N1 W3 (Pm-3n), (210) facet
functional: ML-r2SCAN
work function: 4.53 eV

Al1 Ba1 Cu1 Mg1 Se4 (C2/m), at 300 K
functional: ML-r²SCAN+rVV10
isotopically pure lattice thermal conductivity: 0.94 W/(m K)